Read every value below as a machine-learned estimate of what the stated method would give, not as a calculation or measurement. Some random noise has been added.

Entry for Sn at a site normally held by Mg paired with the O monovacancy at nearest-neighbour distance in MgO: ML-predicted HSE06 binding energy (drop in energy from two distant neutral defects to one neutral pair) = about 2.2 eV.
Result for the first-neighbour pair formed by one Ti atom in place of a host Ge atom and Cd occupying one Ge site in GeO2 (P3121) (remark: all defects neutral), ML-predicted HSE06 level, pair binding energy: 0.74 eV.
According to ML-predicted HSE06, the binding energy (drop in energy from two distant neutral defects to one neutral pair) for the nearest-neighbour configuration of the C_Al substitutional defect and vanadium at an interstitial site in Al2O3 (C2/m) equals 5.2 eV.
The ML-predicted HSE06 data give the binding energy (drop in energy from two distant neutral defects to one neutral pair) for a vacancy left by a missing S atom as a nearest neighbour of one Pd atom in place of a host W atom in monolayer WS2 as about 1.9 eV.
For As substituting for W and La substituting for W side by side in bulk 2H-WSe2, the defect-pair binding energy (all species neutral, positive for attraction) expected from ML-predicted HSE06 is 0.5 eV.
The ML-predicted HSE06 number for the binding energy (energy released when two neutral defects form a neutral pair) of Mn at a site normally held by Si next to the As-on-Si substitution in zircon, ZrSiO4 is 4.6 eV.
In the case of H on the Se sublattice and the C_i defect on neighbouring sites in bulk 2H-WSe2, the pair binding energy (neutral charge states, negative if unbound) from ML-predicted HSE06 is 3.2 eV.
We report the ML-predicted HSE06 pair dissociation energy (energy needed to split the neutral pair into isolated neutral defects) for a vacancy left by a missing O atom immediately neighbouring substitutional C on the Zr site in zircon, ZrSiO4 as about 1.1 eV.
Evaluating the complex binding energy (sum of the two neutral formation energies minus that of the neutral pair) for an interstitial F atom adjacent to the Ta interstitial in wurtzite ZnO with ML-predicted HSE06 gives 3.85 eV.
In this work, the pair binding strength (energy by which the neutral pair lies below its separate neutral constituents) for one vanadium atom in place of a host Si atom and a single Sc atom replacing Zr on neighbouring sites in zircon, ZrSiO4 at the ML-predicted HSE06 level is about 5.3 eV.
The predicted pair stabilization energy (energy saved by combining two neutral defects into a neutral complex) for a defect pair in rock-salt MgO with one S atom in an interstitial position next to the O monovacancy, using ML-predicted HSE06, is about 10.3 eV.
With the ML-predicted HSE06 functional, the binding energy (neutral pair relative to its separate neutral parts, positive if bound) for the La_Ga substitutional defect and interstitial Ta side by side in β-Ga2O3 works out to 0.1 eV.
The short answer is that the ML-predicted HSE06 complex binding energy (sum of the two neutral formation energies minus that of the neutral pair) for Cr at a site normally held by Ga adjacent to Cu on the Ga sublattice in InGaAs2 is 0.6 eV.
